formula  symmetry  system  functional  remark  result
Cs2F21Fe3Ir2  R3m  (02-21) surface, from the bulk band edges  ML-r2SCAN+U  -  ionization energy 7.9 eV
BiKSe3Sn  P21/m  at 300 K  ML-r2SCAN meta-GGA  -  isotopically pure lattice thermal conductivity 0.8 W/(m K)
Cd3Ti gate electrode on a-HfO2, with 7 interfacial O atoms per nm²  -  -  ML-r2SCAN meta-GGA  a learned potential made the glass; this method failed a lab check  effective work function 4.2 eV
Fm-3m AcH2(110) on Pnma GdScO3(100)  -  -  ML-r2SCAN+rVV10 with HSE06 band edges  this method failed a lab check; 4f levels left out  electron barrier 1.7 eV
B2O4Pd  I-42d  (1 1 0) surface  ML-r2SCAN meta-GGA  -  ionization energy 6.8 eV
BaMg14O26Si2Zn7  P-1  -  ML-r2SCAN meta-GGA  -  bulk modulus 138 GPa
Ac2O21Se3Sr9  R-3  -  ML-r2SCAN meta-GGA  -  energy of formation -2.5 eV/atom
AlWO4(20-1)/CuGaS2(110) heterojunction  -  -  ML-r2SCAN+rVV10 with HSE06 band edges  -  valence offset (film less substrate) -1.3 eV
Ca3PbS4  Pm-3m  (1 0 0) surface  ML-r2SCAN+rVV10  -  surface energy 0.5 J/m2
AgInO6Se2  Pnma  -  ML-r2SCAN meta-GGA  -  shear modulus 23 GPa
F4NaO3SV  P21/m  -  ML-r2SCAN+U  without LO-TO splitting  top optical phonon 1186 cm-1
amorphous S-Sb-Se-Al (36 at.% Sb, 11 at.% Se and 6 at.% Al, balance S)  -  -  ML-r2SCAN with HSE06's shift  a learned potential made the glass; this method failed a lab check  predicted Tauc gap 1.6 eV
ClSbSe3W  P-1  -  ML-r2SCAN+rVV10  -  energy of formation -0.6 eV/atom
Co9Hf2Sn  P4/mmm  -  ML-r2SCAN meta-GGA  -  plasma frequency 3.0 eV
GaP/AlAs heterostructure on a (001) In0.375Al0.625As substrate  -  -  ML-HSE06 + SOC  this method failed a lab check  hole barrier from the first layer into the second 0.4 eV
As6W5  P63/mcm  (11-22) surface  ML-r2SCAN+rVV10  -  work function 4.7 eV